Values estimated by a neural network:

ZrW2O8 (P213) | ML-r2SCAN shifted to the HSE06 gap | photovoltaic efficiency limit of a 0.5 μm film from direct optical transitions 0.0 %
B5H12BaCl2O11P2 (Cm) | ML-r2SCAN+rVV10 | atomization energy per atom 4.82 eV atom⁻¹
O<sub>26</sub>P<sub>2</sub>Sr<sub>4</sub>ThV<sub>6</sub> (#1) | ML-r2SCAN meta-GGA | energy of the lowest non-ferromagnetic order relative to the ferromagnetic state -1 meV per magnetic atom
C20H20Cu5N6O14 (P-1) | ML-r2SCAN+rVV10 | CB1–CB2 separation 0.04 eV